Machine-learning estimates, not calculations

{"formula": "m-HfO₂", "case": "Li–Ca defect pair (Li_{Hf}–Ca_{Hf})", "xc": "ML-estimated HSE06 hybrid DFT", "pair binding energy for Fermi level at the conduction band minimum (positive = bound) [eV]": -1.05}